Neural-network predictions for possibly hypothetical materials

* Bi3InTa4O16 (P2): ML-r2SCAN universal anisotropy index 0.52
* C2NSnTa4 (P-6m2): ML-r2SCAN universal anisotropy index 0.31
* CrZrCuO6 (P42nm): ML-r²SCAN+U universal anisotropy index 2.9
* AuCo2Ni3 (P4/mmm): ML-r2SCAN universal anisotropy index 1.28
* Y2MnTa3 (R-3m): ML-r2SCAN universal anisotropy index 0.38
* Ra2HfO4 (I-42m): ML-r2SCAN universal anisotropy index 1.03
* Bi5Cr2F12 (C2/m): ML-r²SCAN+U universal anisotropy index 3.4
* AsRhSr (P6_3/mmc): ML-r2SCAN universal anisotropy index 0.52
* Al4Be12Ni4ScSi (P-3m1): ML-r2SCAN universal anisotropy index 0.143
* AlMnY (Imma): ML-r2SCAN universal anisotropy index 0.100
* BiCu4Au2 (I4/mmm): ML-r2SCAN universal anisotropy index 1.39
* Br12Cs6Cu2F6Sn5 (P-1): ML-r²SCAN+rVV10 universal anisotropy index 1.23
* CSn6Y10 (P-31m): ML-r2SCAN universal anisotropy index 0.180
* Ga2IrLaZn (I-4m2): ML-r2SCAN universal anisotropy index 1.33
* BiSnZr (P4/nmm): ML-r²SCAN+rVV10 universal anisotropy index 0.41
* Gd6O12Te (R-3): ML-r2SCAN universal anisotropy index 0.136